Surrogate-model predictions

surrogate HSE predicts that interstitial Cr next to interstitial Cr in 2H-MoS2 (P63/mmc) (remark: shallow levels aren't counted) has a (+/0) donor level above the valence band of 1.24 eV.

ML-estimated HSE gives S on O's site next to S on O's site in alpha-Al2O3 (R-3c) a binding energy E_b ((S_O-S_O)^× formed from S_O^× + S_O^×, > 0 is attractive) of 0.23 eV.

ML-HSE predicts that W on Zn's site next to a vacancy of Zn in ZnTe (F-43m) has a binding energy E_b ((W_Zn-V_Zn)′′ formed from W_Zn^× + V_Zn′′, > 0 is attractive) of 0.1 eV.

ML-HSE gives B on Hf's site next to a vacancy of O in monoclinic HfO2 (P21/c) a binding energy E_b (neutral pair from neutral constituents, > 0 is attractive) of 4.14 eV.